Estimated by a model fitted to DFT

crystal, functional, interface separation energy [J m-2]
γ′-Cu₃Al(001) on top of bcc W(110), ML-estimated r2SCAN+rVV10, 4
tetragonal BaTe₃(101) on top of hexagonal Si₃N₄(101̄0), ML-estimated r2SCAN+rVV10, 1.14
orthorhombic HfSi(210) on top of fcc Au(111), ML-estimated r2SCAN+rVV10, 2.51
C2/m Y2Si2O7(010) on Fm-3m GeTe(100), ML-estimated r2SCAN+rVV10, 0.74